Surrogate-model predictions

We ran estimated HSE06 on a nearest-neighbor S(O)–Y(Hf) pair in HfO2 (Pca21) and found that its pairing energy (positive if bound) for S(O)⁻ + Y(Hf)⁻ → (S(O)-Y(Hf))²⁻ is 0.03 eV.
We ran estimated HSE06 on Ca on Ga's site next to Mo on Ga's site in wurtzite GaN (P63mc) and found that its pairing energy (positive if bound) for Ca(Ga)⁻ + Mo(Ga)²⁺ → (Ca(Ga)-Mo(Ga))⁺ is 1.12 eV.
We ran estimated HSE06 on a nearest-neighbor Al(Ge)–Cd(Ge) pair in rutile GeO2 (P42/mnm) and found that its pairing energy (positive if bound) for neutral defects is 0.76 eV.
When a nearest-neighbor Mo(In)–Li(i) pair in cubic In2O3 is calculated with estimated HSE06, the pairing energy (positive if bound) for EF = Ev + Eg/2 is -0.96 eV.
We ran ML-HSE06 on a nearest-neighbor Al(Zr)–Se(O) pair in monoclinic ZrO2 (P21/c) (remark: shallow levels aren't counted) and found that its (5+/3+) charge transition level above the VBM is 0.64 eV.
When a nearest-neighbor Mg(Zr)–V(Zr) pair in zircon-type ZrSiO4 is calculated with ML-HSE06, the pairing energy (positive if bound) for Mg(Zr)²⁻ + V(Zr)⁴⁻ → (Mg(Zr)-V(Zr))⁶⁻ is -1.98 eV.
We ran ML-estimated r²SCAN on Fe migration by the interstitial mechanism in LaAlO3 (R-3c) (rhombohedral, charge +1) and found that its migration barrier is 1.95 eV.
When As hopping between interstitial positions in Y3Al5O12 (Ia-3d) (garnet, q=+3) is calculated with surrogate HSE06, the migration barrier is 1.31 eV.
We ran surrogate HSE06 on a nearest-neighbor Sb(Si)–Cu(i) pair in Si (remark: shallow levels aren't counted) and found that its (+/0) charge transition level above the VBM is 0.89 eV.
We ran ML-predicted HSE06 on a nearest-neighbor N(Ge)–N(i) pair in Ge and found that its pairing energy (positive if bound) for N(Ge)⁰ + N(i)⁰ → (N(Ge)-N(i))⁰ is 2.08 eV.
We ran ML-estimated HSE06 on a nearest-neighbor C(O)–O(La) pair in hexagonal La2O3 (P-3m1) (remark: shallow levels aren't counted) and found that its (5+/3+) charge transition level below the CBM is 3.41 eV.
When Cl on O's site next to Fe on Mg's site in MgO (Fm-3m) is calculated with ML-predicted HSE06, the pairing energy (positive if bound) for p-type limit, EF = Ev is -0.86 eV.